Output of a DFT surrogate for materials that may not exist (not simulated directly):

We ran ML-r²SCAN on TlSbF6 (R-3m) and found that its electronic polarizability αe is 10 Å³ per formula unit.

When In7CrGeO8 (F-43m) is calculated with ML-HSE06, the electronic polarizability αe is 44 Å³ per formula unit.

When CsP4N7 (Pnma) is calculated with ML-r²SCAN, the electronic polarizability αe is 18 Å³ per formula unit.

We ran ML-r²SCAN on BaZrV2O8 (C2/m) and found that its electronic polarizability αe is 22 Å³ per formula unit.

We ran ML-r2SCAN and HSE06 on Li2ZnBe2O4 (Cm) and found that its electronic polarizability αe is 7 Å³ per formula unit.

When FrBi(SeO4)2 (R-3) is calculated with ML-r²SCAN, the electronic polarizability αe is 22 Å³ per formula unit.

We ran ML-HSE06 on Sr6MgRe2S12Cl2O (R-3m) and found that its electronic polarizability αe is 73 Å³ per formula unit.

We ran ML-HSE06 on Ba2NiIrO6 (Fm-3m) and found that its electronic polarizability αe is 19 Å³ per formula unit.

When Bi3AlSe6 (Pnc2) is calculated with ML-r2SCAN and r2SCAN+rVV10, the electronic polarizability αe is 53 Å³ per formula unit.

We ran ML-HSE06 on Ga2GeTe (I-42d) and found that its electronic polarizability αe is 20 Å³ per formula unit.

We ran ML-r²SCAN on B22P3S4 (R-3m) and found that its electronic polarizability αe is 41 Å³ per formula unit.

We ran ML-HSE06 on Pb3Zn2O8 (P-421m) and found that its electronic polarizability αe is 25 Å³ per formula unit.

When KBr (P2/c) is calculated with ML-r2SCAN and r2SCAN+rVV10, the electronic polarizability αe is 5.9 Å³ per formula unit.

When NiTi(BO3)2 (R-3) is calculated with ML-r2SCAN+U and HSE06, the electronic polarizability αe is 11 Å³ per formula unit.

We ran ML-r2SCAN and r2SCAN+rVV10 on TiOF2 (P42/nmc) and found that its electronic polarizability αe is 5.2 Å³ per formula unit.

We ran ML-HSE06 on KSr2LiN2 (Pbam) and found that its electronic polarizability αe is 16 Å³ per formula unit.

When LaHo2TaO7 (R-3) is calculated with ML-HSE06, the electronic polarizability αe is 18 Å³ per formula unit.

When Rb3FePbF8 (P21) is calculated with ML-HSE06, the electronic polarizability αe is 17 Å³ per formula unit.

We ran ML-r2SCAN and r2SCAN+rVV10 on Y2Br3Cl3 (P312) and found that its electronic polarizability αe is 27 Å³ per formula unit.

When BiLiW2O8 (P-1) is calculated with ML-r²SCAN, the electronic polarizability αe is 20 Å³ per formula unit.

We ran ML-HSE06 on CaSiF6 (Fm-3m) and found that its electronic polarizability αe is 5.9 Å³ per formula unit.

When Co3GeCl8 (Cm) is calculated with ML-HSE06, the electronic polarizability αe is 32 Å³ per formula unit.

We ran ML-HSE06 on Sr3GeF8 (Cm) and found that its electronic polarizability αe is 14 Å³ per formula unit.

We ran ML-HSE06 on Ca4V2O9 (P-3c1) and found that its electronic polarizability αe is 23 Å³ per formula unit.

When Al7Te10 (R32) is calculated with ML-HSE06, the electronic polarizability αe is 83 Å³ per formula unit.

When TaNbCd4Ga2O12 (C2/c) is calculated with ML-r²SCAN, the electronic polarizability αe is 31 Å³ per formula unit.

When K4Mg3Ga6Se6S8 (R-3m) is calculated with ML-r2SCAN and r2SCAN+rVV10, the electronic polarizability αe is 73 Å³ per formula unit.

We ran ML-HSE06 on BaBi2O4 (C2/m) and found that its electronic polarizability αe is 17 Å³ per formula unit.

When SrMn2Co2Bi2O10 (P63/mmc) is calculated with ML-HSE06, the electronic polarizability αe is 33 Å³ per formula unit.

When SrSi2O5(SeO3)2 (P-1) is calculated with ML-HSE06, the electronic polarizability αe is 19 Å³ per formula unit.

When RaHf(PO4)2 (C2/m) is calculated with ML-HSE06, the electronic polarizability αe is 16 Å³ per formula unit.

We ran ML-HSE06 on LaNdB6O12 (C2/c) and found that its electronic polarizability αe is 19 Å³ per formula unit.